* triclinic Li3Tm3SiGe2O12 (P-1), evaluated at temperature T = 300 K: ML-r²SCAN thermal diffusivity α (lattice only) 1.3 mm²/s
* Ba2TiO(PO4)2 (Cc), at 300 K: ML-r²SCAN thermal diffusivity α (lattice only) 0.8 mm²/s
* monoclinic Mg6O5S (C2/m), evaluated at temperature T = 300 K: ML-r²SCAN thermal diffusivity α (lattice only) 5 mm²/s
* triclinic Ba3Li6SiSn2S12 (P1), evaluated at temperature T = 300 K: ML-r²SCAN thermal diffusivity α (lattice only) 0.8 mm²/s
* monoclinic CdV(PO4)2 (P21/m), evaluated at temperature T = 300 K: ML-r²SCAN+U thermal diffusivity α (lattice only) 1.6 mm²/s
* cubic In3AlP4 (P-43m), evaluated at temperature T = 300 K: ML-r²SCAN thermal diffusivity α (lattice only) 25 mm²/s
* monoclinic Ba2GaNbO6 (C2/m), evaluated at temperature T = 300 K: ML-r²SCAN thermal diffusivity α (lattice only) 1.9 mm²/s
* orthorhombic Cd2Al2O5 (Ima2), evaluated at temperature T = 300 K: ML-r²SCAN thermal diffusivity α (lattice only) 1.3 mm²/s